Estimates for ideal, clean interfaces

estimated r2SCAN+rVV10 gives TiAl(101) on Ta2O5(111) (B-type pentoxide structure) (remark: this method failed a lab check: a work of adhesion's change between two substrates) an interfacial work of separation of 1.82 J m-2. estimated r2SCAN+rVV10 predicts that Pnma Ni<sub>3</sub>B(001) covered by Cmcm NbB(010) has an interfacial work of separation of 5.37 J m-2. estimated r2SCAN+rVV10 gives P6<sub>3</sub>/mmc MoTe<sub>2</sub>(0001) covered by P6<sub>3</sub>/mcm Y<sub>5</sub>Si<sub>3</sub>(10-10) (remark: this method failed a lab check: work of separation) an interfacial work of separation of 1.23 J m-2. estimated r2SCAN+rVV10 gives Pnma PtGe(101) covered by Fm-3m Al(100) an interfacial work of separation of 2.61 J m-2. estimated r2SCAN+rVV10 predicts that I-43d Cu15Si4(110) on Ia-3 AgSbF6(110) (remark: this method failed a lab check: work of separation) has an interfacial work of separation of 1.22 J m-2. estimated r2SCAN+rVV10 predicts that C2/m Hf<sub>2</sub>Te(001) covered by Cmcm TaB(001) has an interfacial work of separation of 2.36 J m-2. estimated r2SCAN+rVV10 gives Sc(0001) bonded to Ti<sub>5</sub>Si<sub>3</sub>(10−10) (remark: this method has passed no lab check, and failed one on pairs that react) an interfacial work of separation of 3.26 J m-2. estimated r2SCAN+rVV10 predicts that P4132 Ta3Al2C(110) on Pm-3m SrHg(110) has an interfacial work of separation of 2.12 J m-2.